# A fitted model's guesses for possibly hypothetical materials (not calculations)

ML-r2SCAN+rVV10 predicts that BiAl3Te6 (Cm, No. 8) (T/K = 300) has a c-axis lattice thermal conductivity of 0.72 W m-1 K-1.

ML-r2SCAN+rVV10 gives SrZnGeSe4 (Ama2, No. 40) (T/K = 300) a c-axis lattice thermal conductivity of 2.48 W m-1 K-1.

ML-r2SCAN+U gives double perovskite NiMnSc2O6 (T/K = 300) a c-axis lattice thermal conductivity of 4.7 W m-1 K-1.

ML-r²SCAN gives KNa2LaO3 (Pmmn) (at 300 K) a c-axis lattice thermal conductivity of 1.86 W m-1 K-1.

ML-r2SCAN+U predicts that Ni3SO6 (R3, No. 146) (T/K = 300) has a c-axis lattice thermal conductivity of 11.1 W m-1 K-1.

ML-r²SCAN gives La2ZrO5 (Pnma, No. 62) (T/K = 300) a c-axis lattice thermal conductivity of 2.39 W m-1 K-1.

ML-r²SCAN predicts that BZn2ScO6 (R3) (at 300 K) has a c-axis lattice thermal conductivity of 3.33 W m-1 K-1.

ML-r²SCAN gives Ba4Nd4Ge7O24 (I-42d, No. 122) (T/K = 300) a c-axis lattice thermal conductivity of 1.63 W m-1 K-1.

ML-r²SCAN predicts that Ca2SnGeN4 (Pmn21, No. 31) (T/K = 300) has a c-axis lattice thermal conductivity of 17.8 W m-1 K-1.

ML-r²SCAN predicts that MgGaGeAs3 (C2/m) (at 300 K) has a c-axis lattice thermal conductivity of 9.8 W m-1 K-1.

ML-r²SCAN gives TlSb2O6 (P1, No. 1) (T/K = 300) a c-axis lattice thermal conductivity of 2.79 W m-1 K-1.

ML-r2SCAN+U predicts that Fe3RuO8 (P-1, No. 2) (T/K = 300) has a c-axis lattice thermal conductivity of 10.4 W m-1 K-1.